Surrogate-model predictions

β-Si3N4 (P63/m), Na_Si-O_i pair by estimated HSE06 -> defect-pair binding energy for Na_Si(-1) + O_i(0) → Na_Si–O_i(-1) 1.65 eV
wurtzite GaN, Na on Ga's site next to interstitial Be by ML-predicted HSE06 -> charge-conserving binding energy for Na_Ga(-1) + Be_i(+2) → Na_Ga–Be_i(+1) 2.38 eV
o-HfO2 (Pca21), 1NN complex of La occupying one Hf site with Fe occupying one Hf site by ML-HSE06 -> energy gain upon Fe_Hf(+1) + La_Hf(+1) → Fe_Hf–La_Hf(+2) 0.34 eV
monoclinic Ga2O3, nearest-neighbour configuration of the Zr-on-Ga substitution and one Si atom in place of a host O atom by ML-estimated HSE06 -> binding energy (positive if they attract) (between neutral defects) 0.76 eV
Hf0.5Zr0.5O2 in hafnia's polar orthorhombic form, with Hf and Zr in alternate (001) planes, Ta_Zr-H_i pair by estimated HSE06 -> pair binding energy for a Fermi level at mid-gap -0.12 eV
cuprite Cu2O, C on O's site next to Sc on Cu's site by estimated HSE06 -> pair binding energy at total charge 0 1.89 eV
θ-Al2O3 (C2/m), Mg_Al-Nb_Al complex by ML-predicted HSE06 -> equilibrium binding energy at mid-gap 1.04 eV
hexagonal La2O3, As_O-H_i pair by ML-HSE06 -> fixed-charge binding energy for As_O(+3) + H_i(+1) → As_O–H_i(+4) 0.03 eV
zinc-blende ZnSe (F-43m), single Te atom replacing Se and an extra Be atom between lattice sites on neighbouring sites by estimated HSE06 -> binding energy (positive if they attract) (between neutral defects) 0.28 eV
4H-SiC, B on Si's site next to Mg on Si's site by ML-predicted HSE06 -> complex binding energy for total charge -1 0.49 eV
quartz-type GeO2, C_O-N_O complex by ML-estimated HSE06 -> binding energy, neutral complex from neutral partners 2.08 eV
rhombohedral LaAlO3, interstitial K atom and Ca on the La sublattice side by side by ML-predicted HSE06 -> charge-conserving binding energy for Ca_La(+1) + K_i(+1) → Ca_La–K_i(+2) 0.28 eV
cubic boron monoarsenide, complex formed by vanadium in an interstitial position and F in an interstitial position by estimated HSE06 -> binding energy (positive if they attract) (F_i(-1) + vanadium_i(+1) → F_i–vanadium_i(0)) 1.08 eV
tetragonal SrTiO3 (I4/mcm), N on O's site next to a vacancy of O by ML-estimated HSE06 -> binding energy of the pair in charge state +8 0.18 eV
zinc-blende AlAs (F-43m), interstitial Fe and an interstitial H atom side by side by surrogate HSE06 -> binding energy of the complex formed via Fe_i(0) + H_i(-1) → Fe_i–H_i(-1) 0.41 eV
tungstenite (WS2) (P63/mmc), complex of Cl on the S site and La replacing a W atom by ML-HSE06 -> binding energy (positive if they attract) (between neutral defects) 1.99 eV
zircon-type HfSiO4, Mo on Hf's site next to Sr on Si's site by surrogate HSE06 -> binding energy for Mo_Hf(0) + Sr_Si(-2) → Mo_Hf–Sr_Si(-2) 0.56 eV
bixbyite In2O3 (Ia-3), Zn atom occupying an In site beside a Be atom occupying an In site by ML-estimated HSE06 -> binding energy of the pair in charge state +1 1.13 eV
c-Si, one Cu atom in an interstitial position and a single N atom replacing Si on neighbouring sites by ML-HSE06 -> binding energy (positive if they attract) (N_Si(-1) + Cu_i(+1) → N_Si–Cu_i(0)) 1.51 eV
bulk hexagonal BN, As_N-N_B complex by ML-HSE06 -> energy released by the reaction As_N(0) + N_B(-1) → As_N–N_B(-1) 3.27 eV
monoclinic ZrO2, As_Zr-N_O pair by estimated HSE06 -> binding energy of the complex formed via As_Zr(+1) + N_O(+4) → As_Zr–N_O(+5) 0.42 eV
wurtzite ZnO, Ag on Zn's site next to interstitial Ni by ML-HSE06 -> binding energy (attraction positive) for Ag_Zn(0) + Ni_i(+2) → Ag_Zn–Ni_i(+2) 0.54 eV
wurtzite AlN (P63mc), complex of Nb at an Al site and P substituting for N by ML-estimated HSE06 -> binding energy associated with Nb_Al(+2) + P_N(0) → Nb_Al–P_N(+2) 0.43 eV
orthorhombic Si2N2O, substitutional Ge on the Si sublattice next to an extra, interstitial Cu atom by ML-predicted HSE06 -> pair binding energy (Ge_Si(0) + Cu_i(+1) → Ge_Si–Cu_i(+1)) 0.23 eV